Surrogate-model predictions for materials that may not exist (not first-principles results).

Within ML-hybrid DFT (HSE06), non-crystalline MgO-doped SiO2 (14 mol% MgO) (remark: a learned potential made the glass) is found to have a predicted band gap including tail states of 5.8 eV.
Within ML-hybrid DFT (HSE06), amorphous Sb22S51Te27 (remark: a learned potential made the glass) is found to have a predicted Eg excluding tail states of 1.5 eV.
non-crystalline Si0.56Sr0.3La0.14O1.15N0.32 was studied in ML-hybrid DFT (HSE06) (remark: a learned potential made the glass), where its predicted band gap including tail states equals 4.3 eV.
Within ML-r2SCAN+D3, non-crystalline Ge48S46Ga6 (remark: a learned potential made the glass) is found to have a predicted Eg excluding tail states of 1.5 eV.
Within ML-hybrid DFT (HSE06), non-crystalline Se37Sb25Ge20Te18 (remark: a learned potential made the glass) is found to have a predicted Eg excluding tail states of 1.6 eV.
Within ML-hybrid DFT (HSE06), amorphous Si14Ga7S79 (remark: a learned potential made the glass) is found to have a predicted Eg excluding tail states of 3.0 eV.
Within ML-r2SCAN+D3, non-crystalline Ge28Se27Te25Sb20 (remark: a learned potential made the glass) is found to have a predicted Eg excluding tail states of 1.1 eV.
Within ML-DFT (r2SCAN), amorphous Y60Si23Mg17 oxide (remark: a learned potential made the glass) is found to have a predicted band gap including tail states of 4.3 eV.
Within ML-hybrid DFT (HSE06), non-crystalline S86Ga14 (remark: a learned potential made the glass) is found to have a predicted Eg excluding tail states of 2.5 eV.
Within ML-DFT (r2SCAN), non-crystalline SiO2-Sc2O3 (molar ratio 78.8:21.2) (remark: a learned potential made the glass) is found to have a predicted band gap including tail states of 4.3 eV.
non-crystalline Si0.62Ta0.38O1.19N0.67 was studied in ML-hybrid DFT (HSE06) (remark: a learned potential made the glass), where its predicted band gap including tail states equals 3.3 eV.
Within ML-r2SCAN+D3, non-crystalline Se50Sb39As6Ga5 (remark: a learned potential made the glass) is found to have a predicted Eg excluding tail states of 1.4 eV.
Within ML-hybrid DFT (HSE06), non-crystalline S62Ga38 (remark: a learned potential made the glass) is found to have a predicted Eg excluding tail states of 3.0 eV.
Within ML-hybrid DFT (HSE06), non-crystalline Se82Ga18 (remark: a learned potential made the glass) is found to have a predicted Eg excluding tail states of 1.8 eV.
non-crystalline Si63S30Ge7 was studied in ML-r2SCAN+D3 (remark: a learned potential made the glass), where its predicted Eg excluding tail states equals 1.7 eV.
Within ML-r2SCAN+D3, non-crystalline Se44Sb28Ga14As14 (remark: a learned potential made the glass) is found to have a predicted Eg excluding tail states of 1.4 eV.
amorphous As68Nb17La15 oxide was studied in ML-hybrid DFT (HSE06) (remark: a learned potential made the glass), where its predicted band gap including tail states equals 4.5 eV.
non-crystalline Mg0.55Si0.45O1.2N0.16 was studied in ML-DFT (r2SCAN) (remark: a learned potential made the glass), where its predicted band gap including tail states equals 3.5 eV.
Within ML-DFT (r2SCAN), non-crystalline Si0.47Al0.46Y0.07O1.42N0.21 (remark: a learned potential made the glass) is found to have a predicted band gap including tail states of 3.8 eV.
amorphous As43Ge20Se28Te9 was studied in ML-hybrid DFT (HSE06) (remark: a learned potential made the glass), where its predicted Eg excluding tail states equals 1.7 eV.
Within ML-hybrid DFT (HSE06), amorphous Sb50Sr38Y12 oxide (remark: a learned potential made the glass) is found to have a predicted band gap including tail states of 4.1 eV.
Within ML-DFT (r2SCAN), amorphous As67Ti24Y9 oxide (remark: a learned potential made the glass) is found to have a predicted band gap including tail states of 3.1 eV.
Within ML-r2SCAN+D3, non-crystalline Se45Ge32S23 (remark: a learned potential made the glass) is found to have a predicted Eg excluding tail states of 1.8 eV.
non-crystalline Se40As39Si12S9 was studied in ML-r2SCAN+D3 (remark: a learned potential made the glass), where its predicted Eg excluding tail states equals 1.8 eV.